Calculated results with some random noise added

A complex of Be at the Si position and Ge at the Si position in 4H-silicon carbide (P6₃mc) was studied in approximate HSE06, where its binding energy (positive if they attract) (Be_Si(-1) + Ge_Si(0) → Be_Si–Ge_Si(-1)) equals 0.18 eV.